* samarium zinc cobalt boride (Sm3Zn2Co2B7) (#189): ML-r²SCAN intrinsic resistivity at 300 K 63 micro-ohm cm
* monolayer PbI2 on Y(10-10): ML-r2SCAN+rVV10 Wad (unrelaxed) 3.29 J/m^2
* wurtz-stannite CdCu2SiS4, point defect Mg_Cu: ML-HSE06 (remark: further charges may be stable) charge-state transition level (+1/0) referenced to the VBM 2.29 eV
* In0.125Al0.6875Ga0.1875As/GaAs heterojunction, pseudomorphic on Al0.25Ga0.75As(001): ML-HSE06+SOC (remark: this method failed a lab check) valence band offset of the first layer with respect to the second layer -0.35 eV
* Nb2Te (P4/nmm): ML-r2SCAN+rVV10 shear modulus of elasticity 34.0 GPa
* monolayer MoSe2 on Ni(100): ML-r2SCAN+rVV10 Wad (unrelaxed) 1.44 J/m^2
* MnZn2Al3 (P4/mmm): ML-r²SCAN estimated band-gap energy 0.00 eV
* I4/mmm Pt2Si(101) on Pnnm Bi2O2Se(021): ML-r2SCAN+rVV10 with HSE06 band edges (remark: this method failed a lab check) n-type Schottky barrier -0.19 eV
* MgSe/In0.625Ga0.375As on In0.75Al0.25As(001): ML-HSE06+SOC (remark: this method failed a lab check) valence band offset of the first layer with respect to the second layer -1.78 eV
* Ti3Cu4 on AlAs(001): ML-r²SCAN interface energy E_int 0.22 J/m^2
* holmium iron oxide (HoFeO3) (#8), at 300 K: ML-r²SCAN lattice contribution to thermal conductivity in the isotopically pure limit 6.1 W m⁻¹ K⁻¹
* I in W at 500 K: ML-r²SCAN free energy of solute segregation to grain boundaries -2.38 eV
* Ru3Ag3Au2 (P4/mmm): ML-r²SCAN shear modulus of elasticity 49 GPa
* intermetallic YGa8Rh3 (#8): ML-PBEsol intrinsic resistivity at 300 K 42.6 micro-ohm cm
* intermetallic MgPt7 (#225), neutral point defect Vac_Pt, Pt-rich: ML-PBEsol formation energy E_f 0.94 eV
* copper osmium fluoride (CuOsF6) (#2), neutral point defect Vac_F, F-rich: ML-r²SCAN formation energy E_f 3.95 eV
* CdAlSiAs3 (Cm): ML-r2SCAN+rVV10 ΔHf -0.28 eV per atom
* amorphous SiO2/HfO2 with an oxide layer of 50% Ba and 50% Ta: ML-r²SCAN (remark: a learned potential made the glass; this method failed a lab check; the HfO2 is largely crystalline) Vt shift -0.784 V
* Mg6LuKSe4S4 (#186), point defect Vac_Mg, in the growth that favours it most: ML-r2SCAN with HSE06 band edges (remark: further charges may be stable) formation energy for EF in the middle of the band gap 0.96 eV
* ZrSiS/1L-GeS: ML-r2SCAN+rVV10 with HSE06 band edges (remark: this method failed a lab check) n-type Schottky barrier 1.60 eV
* MgKAsS4 (#14): ML-r²SCAN hole effective mass mp* 1.91 m0
* KNa2BS3 (P212121), temperature: 300: ML-r2SCAN+rVV10 lattice contribution to the thermal conductivity at 300 K (directional average, single isotope per element, r2SCAN + BTE) 0.57 W m⁻¹ K⁻¹
* TiMgO2F2 (#7): ML-r2SCAN+rVV10 effective mass of electrons 4.7 m0
* AuTi3Ga4 (Pmma): ML-r²SCAN ΔHf -0.45 eV per atom